Please note that all values here are machine-learned estimates of the indicated method's results, not actual calculations or measurements. Some random noise has been added.

The relaxed separation work (lower of the values for leaving the impurity on the film or on the substrate) for In(101) on rock salt-type TaN(110) with Zr at 1.18 monolayer coverage where the two meet (remark: not checked against measurements), according to ML-predicted r2SCAN, is about 2.63 J/m2.
If ML-predicted r2SCAN+rVV10 is used for C40-type TaSi2(11-21) coated with Au(111), with 3.5 atoms of B per square nanometre at the boundary (remark: this method has passed no lab check, and failed one on pairs that react), the resulting relaxed separation work is 2.4 J/m².
Using ML-predicted r2SCAN, we find that the work of separation (relaxed separated slabs minus the joined interface, per unit area, with the impurity on its preferred side) for Ag(111) deposited over H at a coverage of 2/3 ML on TaN-ended Ta2N(11-21) (ε-Fe2N structure) (remark: not checked against measurements) is 1.2 J/m².
Checked the ML-predicted r2SCAN impurity-modified work of separation for the TiN(001)/Mo2C(111) (ζ-Fe2N structure) interface after the addition of 1.0e15 C atoms per square centimetre (remark: not checked against measurements) and got 0.71 J/m².
ML-predicted r2SCAN puts the relaxed work of separation (cost per unit area of detaching the film, with the impurity on the more favourable face) for the W(110)/cubic perovskite-type SrMoO3(110) stack with an amount of B equivalent to 2/3 ML between the layers (remark: not checked against measurements) at 2.1 J/m².
For an overlayer of Sr(001) on Zr-ended aluminium diboride-type ZrB2(0001) with Mg at an areal density of 11.5 nm^-2 at the buried interface (remark: not checked against measurements), the relaxed separation work (lower of the values for leaving the impurity on the film or on the substrate) at the ML-predicted r2SCAN level of theory is 1.2 J/m².
The ML-predicted r2SCAN+rVV10 number for the work of adhesion (energy per area to part the interface into relaxed surfaces, leaving the impurity where the energy is lower) of Nb(110)/TiAl-ended antiperovskite-type Ti3AlC(111) with C at an areal density of 3.3 nm^-2 between film and substrate (remark: this method has passed no lab check, and failed one on pairs that react) is 5.2 J/m².
With the ML-predicted r2SCAN+rVV10 functional, the interfacial work of separation (both surfaces relaxed, impurity retained by the one that binds it more strongly) for Rh(111) in contact with rock salt-type LiF(001) across an interface containing S impurities at 2.3e14 cm⁻² (remark: this method failed a lab check: a work of adhesion's change between two substrates) works out to 0.5 J/m2.
If ML-predicted r2SCAN+rVV10 is used for In(101) deposited over 9.7e14 atoms/cm² of Mn on Ti5Si3(10-10) (Mn5Si3 structure) (remark: this method has passed no lab check, and failed one on pairs that react), the resulting separation energy per unit area (after relaxation, impurity kept on the side that minimizes the energy) is 3.0 J/m2.
ML-predicted r2SCAN+rVV10 predicts the interfacial work of separation for NiSi2(110) (fluorite structure) coated with TiN(001), with F at 0.11 monolayer coverage at the boundary (remark: this method has passed no lab check, and failed one on pairs that react) to be 0.8 J/m².
With ML-predicted r2SCAN+rVV10, the relaxed work of separation for the Sb(0001)/W2B(101) (CuAl2 structure) boundary decorated with 5.9 Si atoms per square nanometre (remark: this method has passed no lab check, and failed one on pairs that react) is 1.0 J/m².
For the Rh(111)-on-O-ended PdCoO2(0001) (delafossite structure) interface carrying B at a coverage of 0.86 ML (remark: not checked against measurements), the relaxed work of separation at the ML-predicted r2SCAN level of theory is 3.7 J/m².
As for the interface between Bi(0001) and zircon-type YVO4(100) containing B at a coverage of 1.38 ML (remark: not checked against measurements), the relaxed interfacial work of separation with ML-predicted r2SCAN comes out at 0.15 J/m².
Result for the TiAl(101)/LiCl(110) (rock salt structure) junction incorporating 2.7e14 C atoms per square centimetre (remark: this method failed a lab check: a work of adhesion's change between two substrates), ML-predicted r2SCAN+rVV10 level, interfacial work of separation: 0.8 J/m2.
Within the ML-predicted r2SCAN approximation, the impurity-modified work of separation for an overlayer of Pd(111) on SrSnO3(001) (orthorhombic perovskite structure) with 14.1 atoms of C per square nanometre at the buried interface (remark: not checked against measurements) takes the value 1.3 J/m².
The value we adopt for the ML-predicted r2SCAN+rVV10 work of adhesion (energy per area to part the interface into relaxed surfaces, leaving the impurity where the energy is lower) of CoAl(110) bonded to C54-type TiSi2(111) with F at an areal density of 5.6 nm^-2 in between (remark: this method has passed no lab check, and failed one on pairs that react) is 1.9 J/m².
The impurity-modified work of separation that ML-predicted r2SCAN+rVV10 assigns to an interface holding 5.9 atoms of P per square nanometre between TiN(001) and Ta2C(01-12) (anti-CdI2 structure) (remark: this method has passed no lab check, and failed one on pairs that react) is 1.0 J/m2.
